ZnThN2 (0001) surface (R-3m), from the bulk band edges by ML-r2SCAN+rVV10 → ionization potential (IP) 4.21 eV
U(As2S6)2 (11-23) surface (P3m1), from the bulk band edges by ML-r2SCAN+rVV10 → ionization potential (IP) 5.83 eV
Ba2SnTe2S2 (P21/m), (10-1) surface, from the bulk band edges by ML-r2SCAN+rVV10 → ionization potential (IP) 4.25 eV
BiCrMoO6 (120) surface (Pna21), from the bulk band edges by ML-r2SCAN+U → ionization potential (IP) 6.31 eV
Mg2HfO4 (Fd-3m), (111) surface, from the bulk band edges by ML-r2SCAN meta-GGA → ionization potential (IP) 4.58 eV
Tl2GeS4 (201) surface (C2/m), from the bulk band edges by ML-r2SCAN meta-GGA → ionization potential (IP) 5.52 eV
SrGa4Se7 (C2/c), (31-1) surface, from the bulk band edges by ML-HSE06 hybrid DFT → ionization potential (IP) 6.20 eV
Y2FeSe4 (111) surface (Fd-3m), from the bulk band edges by ML-HSE06 hybrid DFT → ionization potential (IP) 5.02 eV
La14Ti12O45 (P-3), (0001) surface, from the bulk band edges by ML-HSE06 hybrid DFT → ionization potential (IP) 6.14 eV
Na5BO4 (010) surface (I222), from the bulk band edges by ML-HSE06 hybrid DFT → ionization potential (IP) 3.81 eV
LaCrSeO6 (10-12) surface (P-31c), from the bulk band edges by ML-HSE06 hybrid DFT → ionization potential (IP) 7.21 eV
SrWO4 (11-1) surface (P2/c), from the bulk band edges by ML-HSE06 hybrid DFT → ionization potential (IP) 8.14 eV
MgSnF6 (1-23) surface (R-3), from the bulk band edges by ML-HSE06 hybrid DFT → ionization potential (IP) 12.06 eV
Al3V4GaO16 (0001) surface (P3), from the bulk band edges by ML-r2SCAN meta-GGA → ionization potential (IP) 9.12 eV
SrTi(VO4)2 (11-1) surface (C2/m), from the bulk band edges by ML-r2SCAN meta-GGA → ionization potential (IP) 8.10 eV
AgMoO2(AsO4) (P212121), (001) surface, from the bulk band edges by ML-r2SCAN meta-GGA → ionization potential (IP) 7.54 eV
Ba4Hf3S10 (I4/mmm), (001) surface, from the bulk band edges by ML-r2SCAN+rVV10 → ionization potential (IP) 4.38 eV
NaAgS (Pnma), (100) surface, from the bulk band edges by ML-HSE06 hybrid DFT → ionization potential (IP) 4.15 eV
SrPt(PO4)2 (001) surface (C2/m), from the bulk band edges by ML-r2SCAN meta-GGA → ionization potential (IP) 3.80 eV
NdBi2TiNbO9 (P21), (10-1) surface, from the bulk band edges by ML-r2SCAN meta-GGA (remark: 4f levels left out) → ionization potential (IP) 6.58 eV
C8H8Br2YbP2S2 (010) surface (C2/c), from the bulk band edges by ML-r2SCAN+rVV10 → ionization potential (IP) 4.20 eV
Li2GeTe2Se (100) surface (Cmc21), from the bulk band edges by ML-HSE06 hybrid DFT → ionization potential (IP) 5.61 eV
Mg2Ti3Te8 (C2/m), (100) surface, from the bulk band edges by ML-HSE06 hybrid DFT → ionization potential (IP) 5.24 eV
CuSb(PO4)2 (P1), (001) surface, from the bulk band edges by ML-r2SCAN meta-GGA → ionization potential (IP) 6.24 eV
NaScI4 (111) surface (P21/c), from the bulk band edges by ML-HSE06 hybrid DFT → ionization potential (IP) 6.78 eV
CaSnO3 (R-3), (4-3-11) surface, from the bulk band edges by ML-r2SCAN meta-GGA → ionization potential (IP) 6.74 eV
ThSe2 (210) surface (Pnma), from the bulk band edges by ML-HSE06 hybrid DFT → ionization potential (IP) 5.61 eV
CuGeAsS (100) surface (Pmn21), from the bulk band edges by ML-r2SCAN meta-GGA → ionization potential (IP) 4.81 eV
BaSnO3 (Pnma), (101) surface, from the bulk band edges by ML-HSE06 hybrid DFT → ionization potential (IP) 5.80 eV
Cu2ZnSiTe2Se2 (113) surface (Fmm2), from the bulk band edges by ML-r2SCAN meta-GGA → ionization potential (IP) 4.91 eV
Bi2O3 (R-3c), (10-11) surface, from the bulk band edges by ML-HSE06 hybrid DFT → ionization potential (IP) 5.27 eV
BaZrSi2O7 (111) surface (P21/c), from the bulk band edges by ML-r2SCAN meta-GGA → ionization potential (IP) 6.97 eV